Surrogate-model predictions for materials that may not exist (not simulated directly)

compound, space group, theory, predicted gap slope with log volume [eV]
NaAlSiO4, P63, ML-DFT (r2SCAN), -3.8
Li2GeO3, C2/c, ML-DFT (r2SCAN), -7.3
Zr3Ta4InGa2Bi2O18, "P1, #1", ML-r2SCAN+U, 1.5
Ba2SrMoW2O12, "P-42m, #111", ML-DFT (r2SCAN), -0.3
Ti2Ru3Ge2, R3m, ML-DFT (r2SCAN), 0.1
BaIn5As4P, "P4/n, #85", ML-r2SCAN+rVV10, -2.5
Cs2KRhH6, "Fm-3m, #225", ML-DFT (r2SCAN), -1.3
TiSe2S8, "P-4n2, #118", ML-r2SCAN+rVV10, 1.9
KSc3SbAuSe4, "P-31m, #162", ML-DFT (r2SCAN), 2.0
BaCr2(SO3)4, P-1, ML-r2SCAN+U, -1.4
Ba3BeSb2O9, "P-3m1, #164", ML-DFT (r2SCAN), -8.7
Mn2V2O7, P-1, ML-r2SCAN+U, 4.6
BaCaFe2O5, "P4/mmm, #123", ML-r2SCAN+U, 0.6
BaThV2O8, "P-3m1, #164", ML-DFT (r2SCAN), -0.9
Ba4CuZnW2O12, "Cc, #9", ML-DFT (r2SCAN), 2.8
BaZn(CrO4)2, "P-1, #2", ML-DFT (r2SCAN), 0.7
LaGdCuTiO6, "P2_1, #4", ML-r2SCAN+U, 1.3
Cs2RbBi2Ta3O12, "Cm, #8", ML-r2SCAN+rVV10, 0.4
Ba2MgB2S6, "R-3m, #166", ML-r2SCAN+rVV10, 0.9
Se8H11NO7, "P-1, #2", ML-r2SCAN+rVV10, 1.3
BaYCuSe3, "Cmcm, #63", ML-DFT (r2SCAN), 1.1
ZrZnRuO5, "Fm-3m, #225", ML-DFT (r2SCAN), 0.8
CaZr(H2PO2)6, "R-3, #148", ML-r2SCAN+rVV10, 0.8
Sc4As3PSe4S12, "R-3, #148", ML-r2SCAN+rVV10, 1.4
NiTa2V2O11, "Cm, #8", ML-DFT (r2SCAN), 1.0
RhMgCoO4, "Imma, #74", ML-r2SCAN+U, -1.0
Lu(OH)3, P212121, ML-DFT (r2SCAN), -3.8
KRb3V2P4O16, P-1, ML-r2SCAN+U, -0.2
RbBS2, "R-3c, #167", ML-r2SCAN+rVV10, 0.8
Sn5H3AgO3, "P2_1/c, #14", ML-r2SCAN+rVV10, 3.3
LaBe2H7, "P4_12_12, #92", ML-DFT (r2SCAN), -0.7
Mn2Ta2O7, "C2/m, #12", ML-r2SCAN+U, 5.4